Note: every value here is a machine-learned estimate of the named method's result; none was calculated or measured. Some random noise has been added.

What does ML-estimated r2SCAN give for the segregation energy (final minus initial energy as the dopant leaves the semiconductor interior for the best interface site) of the Ti_i defect at an interface site in the PdSi/Si(110) stack (remark: an idealized interface)? about -1.5 eV.
What does ML-estimated r2SCAN give for the segregation energy (negative when the best interface site is more stable than a site inside the semiconductor) of a single Ga atom replacing Ge at the buried interface of ZrC-covered Ge(110) (remark: an idealized interface)? -0.7 eV.
When interstitial Li at the interface that Ge(001) forms with Hf2Si (CuAl2 type) (remark: an idealized interface) is treated with ML-estimated r2SCAN, the solute segregation energy (energy with the dopant at its preferred interface site less that with it in the semiconductor) is -0.32 eV.
ML-estimated r2SCAN predicts the segregation energy (dopant energy at the best interface site minus that inside the semiconductor) for one Ga atom in place of a host Si atom at the interface that Si(001) forms with LaCu2 (remark: an idealized interface) to be -1.34 eV.
For reference, the ML-estimated r2SCAN segregation energy (final minus initial energy as the dopant leaves the semiconductor interior for the best interface site) for the Ti_i defect in the interfacial region of ZrSi/Ge(111) (remark: an idealized interface) is -3.3 eV.
